A fitted model's guesses for real and hypothetical materials.

Formula & Space group & System & Theory & Remark & Result \\
\hline
Ca4As6O19 & I23 & Tb_Ca & an ML model of the study of a defect (r2SCAN, against HSE06's band edges) & further charges may be stable & energy of formation of the defect with the Fermi energy at the gap centre, in the growth limit that favours it 0.07 eV \\
SnGe2Si & I-42d & P on Si's site & an ML model of the study of a defect (r2SCAN, against HSE06's band edges) & further charges may be stable & energy of formation of the defect with the Fermi energy at the gap centre, in the growth limit that favours it 0.77 eV \\
Ag3NbSe2S2 & Cmm2 & Ga_Nb, in the growth that favours it most & ML-r2SCAN+rVV10 with HSE06 band edges & further charges may be stable & ΔH_f (E_F = E_VBM + E_g/2) 1.55 eV \\
Lu6WO12 & R-3 & Cl on O's site, in the growth that favours it most & ML-r2SCAN with HSE06 band edges & further charges may be stable & ΔH_f (E_F = E_VBM + E_g/2) 1.08 eV \\
iridium tin sulfide (IrSn2S4) & P4_2/mbc & Ir_i, in the growth that favours it most & ML-r2SCAN with HSE06 band edges & further charges may be stable & ΔH_f (E_F = E_VBM + E_g/2) 2.44 eV \\
La-Au-Bi compound La3Au3Bi4 & I-43d & Nd_La, in the growth that favours it most & ML-r2SCAN+rVV10 with HSE06 band edges & further charges may be stable & ΔH_f (E_F = E_VBM + E_g/2) 0.04 eV \\
SiAsSe & P-1 & Mn on Si's site, in the growth that favours it most & ML-r2SCAN+rVV10 with HSE06 band edges & further charges may be stable & ΔH_f (E_F = E_VBM + E_g/2) 1.20 eV \\
titanium oxide (TiO2) & I4_1/amd & N_O, in the growth that favours it most & ML-r2SCAN with HSE06 band edges & further charges may be stable & ΔH_f (E_F = E_VBM + E_g/2) 2.25 eV \\
barium zirconium sulfide (Ba2Zr7S16) & R-3 & Zr_i, in the growth that favours it most & ML-r2SCAN with HSE06 band edges & further charges may be stable & ΔH_f (E_F = E_VBM + E_g/2) -1.57 eV \\
Al4(P2S6)3 & C2 & Si on P's site, in the growth that favours it most & ML-r2SCAN with HSE06 band edges & further charges may be stable & ΔH_f (E_F = E_VBM + E_g/2) 0.35 eV \\
Mg2ScSbO6 & P2_1/c & Dy_Mg, in the growth that favours it most & ML-r2SCAN with HSE06 band edges & further charges may be stable & ΔH_f (E_F = E_VBM + E_g/2) 0.25 eV \\
AgBiO2 & R-3m & Bi vacancy, in the growth that favours it most & ML-r2SCAN with HSE06 band edges & further charges may be stable & ΔH_f (E_F = E_VBM + E_g/2) 2.08 eV \\
Sr2PO3N & Pnma & S_O, in the growth that favours it most & ML-r2SCAN with HSE06 band edges & further charges may be stable & ΔH_f (E_F = E_VBM + E_g/2) 1.92 eV \\
zinc tungsten oxide (Zn3WO6) & R-3 & F_O, in the growth that favours it most & ML-r2SCAN with HSE06 band edges & further charges may be stable & ΔH_f (E_F = E_VBM + E_g/2) -0.71 eV \\
Zn2BPN4 & Pc & Ni_B & an ML model of the study of a defect (r2SCAN, against HSE06's band edges) & further charges may be stable & energy of formation of the defect with the Fermi energy at the gap centre, in the growth limit that favours it 2.34 eV \\
cesium barium protactinium sulfide (Cs3Ba2PaS6) & C2/m & V_Cs, in the growth that favours it most & ML-r2SCAN+rVV10 with HSE06 band edges & further charges may be stable & ΔH_f (E_F = E_VBM + E_g/2) 0.30 eV \\
silver cadmium tin sulfide (Ag2CdSnS4) & I-42m & Th_Cd, in the growth that favours it most & ML-r2SCAN+rVV10 with HSE06 band edges & further charges may be stable & ΔH_f (E_F = E_VBM + E_g/2) 1.86 eV \\
Cu2Al2TeSe3 & C2 & V_Te, in the growth that favours it most & ML-r2SCAN with HSE06 band edges & further charges may be stable & ΔH_f (E_F = E_VBM + E_g/2) 2.68 eV \\
hafnium oxide (HfO2) & P2_1/c & F_i, in the growth that favours it most & ML-r2SCAN with HSE06 band edges & further charges may be stable & ΔH_f (E_F = E_VBM + E_g/2) 0.93 eV \\
titanium tin oxide (TiSn3O8) & Immm & Mg_i & an ML model of the study of a defect (r2SCAN, against HSE06's band edges, with one trapped carrier's self-interaction removed) & further charges may be stable & energy of formation of the defect with the Fermi energy at the gap centre, in the growth limit that favours it 0.21 eV \\
HgV2O6 & P-1 & Na on O's site, in the growth that favours it most & ML-r2SCAN with HSE06 band edges & further charges may be stable & ΔH_f (E_F = E_VBM + E_g/2) 1.35 eV \\
radium hafnium vanadium oxide (Ra2HfV4O10) & I4/mmm & Hf_Ra, in the growth that favours it most & ML-r2SCAN with HSE06 band edges & further charges may be stable & ΔH_f (E_F = E_VBM + E_g/2) 2.39 eV \\
lead selenide (PbSe) & Fm-3m & H_i & an ML model of the study of a defect (r2SCAN+rVV10, against HSE06's band edges) & further charges may be stable & energy of formation of the defect with the Fermi energy at the gap centre, in the growth limit that favours it 1.72 eV \\
Hg2Ge2AsP3 & C2 & Rh_P, in the growth that favours it most & ML-r2SCAN with HSE06 band edges & further charges may be stable & ΔH_f (E_F = E_VBM + E_g/2) 2.27 eV \\
copper gold sulfide (CuAuS) & Cmme & V_Au, in the growth that favours it most & ML-r2SCAN with HSE06 band edges & further charges may be stable & ΔH_f (E_F = E_VBM + E_g/2) 0.30 eV \\
silver beryllium tin telluride (Ag2BeSnTe4) & I-4 & V_Ag, in the growth that favours it most & ML-r2SCAN+rVV10 with HSE06 band edges & further charges may be stable & ΔH_f (E_F = E_VBM + E_g/2) 0.07 eV \\
strontium calcium phosphide (SrCa5P4) & C2/m & Sc_Sr, in the growth that favours it most & ML-r2SCAN+rVV10 with HSE06 band edges & further charges may be stable & ΔH_f (E_F = E_VBM + E_g/2) 0.79 eV \\
gallium selenide (GaSe) & P6_3/mmc & P_Se, in the growth that favours it most & ML-r2SCAN+rVV10 with HSE06 band edges & further charges may be stable & ΔH_f (E_F = E_VBM + E_g/2) 0.58 eV \\
barium lanthanum platinum oxide (BaLa2PtO5) & P4/mbm & Zr_La, in the growth that favours it most & ML-r2SCAN with HSE06 band edges & further charges may be stable & ΔH_f (E_F = E_VBM + E_g/2) 2.54 eV \\
Bi2Si2O7 & C2/m & Ga_Si, in the growth that favours it most & ML-r2SCAN with HSE06 band edges & further charges may be stable & ΔH_f (E_F = E_VBM + E_g/2) -0.01 eV \\
polar orthorhombic ZrO2 & - & O_i, in the growth that favours it most & ML-r2SCAN with HSE06 band edges & further charges may be stable & ΔH_f (E_F = E_VBM + E_g/2) 1.63 eV \\
Mo2Se3S & Cm & Nb_Mo, in the growth that favours it most & ML-r2SCAN+rVV10 with HSE06 band edges & further charges may be stable & ΔH_f (E_F = E_VBM + E_g/2) -0.32 eV \\